- Cd3CaS4 (space group Pmn21), (001) surface, from the bulk band edges: ML-r²SCAN IP 6.30 eV
- In0.875Al0.0625Ga0.0625P–In0.3125Al0.25Ga0.4375As heterointerface, coherently strained to (001)-oriented InP: ML-HSE06+SOC (remark: this method failed a lab check) conduction-band edge of the second layer above that of the first layer -0.06 eV
- La3ScGa6O15(11-20) surface (space group R-3), from the bulk band edges: ML-HSE IP 7.32 eV
- Cd(10-10)/single-layer GaTe contact: ML-r²SCAN+rVV10 with HSE06 band edges (remark: this method failed a lab check) Schottky barrier to the conduction band 0.53 eV
- In0.6875Ga0.3125As0.5625P0.4375/In0.9375Ga0.0625As0.5P0.5 on AlP(001): ML-HSE06+SOC (remark: this method failed a lab check) valence-band edge of the first layer above that of the second layer -0.04 eV
- YPt2 on 3C-SiC(001): ML-r²SCAN interface energy E_int 1.11 J/m2
- CHCsN2(011) surface (space group P212121), from the bulk band edges: ML-r²SCAN+rVV10 IP 4.70 eV
- Zr3Rh4Sb8(110) surface (space group Fm-3m): ML-r²SCAN specific surface energy 0.86 J/m2
- a-SiO2/a-HfO2 heterostructure with a ternary oxide interlayer of 75 cation% V and 25 cation% Ge: ML-r²SCAN (remark: a learned potential made the glass; this method failed a lab check; the HfO2 is largely crystalline) Vt shift -0.189 V
- SrTa2Si2Ge2O14 (space group P-1), Sr and Si on each other's sites, charge: 0: ML-r²SCAN energy cost of swapping two nearby atoms 6.14 eV
- SrMg2Ta2TePdO14 (space group P-31c): ML-r²SCAN ε(0) 13.9
- GaN(10-10)/PtGe interface: ML-r²SCAN with HSE06 band edges (remark: this method failed a lab check) Schottky barrier to the conduction band 1.09 eV
- InTeS3 (space group P-31m): ML-HSE estimated VBM–CBM gap 0.30 eV
- CaAlSn(PO4)3 (space group R3c): ML-r²SCAN+U (remark: without LO-TO splitting) highest phonon wavenumber at q = 0 (without LO–TO splitting) 1245 cm-1
- amorphous W57Ti39Ga4 oxide: ML-r²SCAN+rVV10 (remark: a learned potential made the glass) density ρ 4.98 g/cm³
- Sc5TaC4(001) surface (space group C2/m): ML-r²SCAN specific surface energy 1.57 J/m2